Machine-learning estimates, not calculations

formula, method, remark, ideal work of separation [J/m^2]
tetragonal WSi2(001) grown on tetragonal PaAs2(001), ML-r²SCAN+rVV10, -, 1.71
hexagonal Be(10-10) grown on delafossite PtCoO2(0001), ML-r²SCAN+rVV10, -, 6.19
cubic GaP(100) grown on orthorhombic Bi2TeO5(100), ML-r²SCAN+rVV10, -, 0.69
bct In(101) grown on cubic ZrIr3(100), ML-r²SCAN+rVV10, -, 3.74
cubic PrB6(111) grown on cubic ZnGa2O4(111), ML-r²SCAN+rVV10, this method failed a lab check: work of separation, 1.91
tetragonal ZnP2(001) grown on cubic PrN(100), ML-r²SCAN+rVV10, -, 1.11
Pm-3m HfIr3(100) on I4/mmm SrO2(001), ML-r²SCAN+rVV10, this method failed a lab check: work of separation, 4.65
P4/mbm Hf3Ge2(110) on P3121 AlPO4(10-10), ML-r²SCAN+rVV10, this method failed a lab check: work of separation, 1.61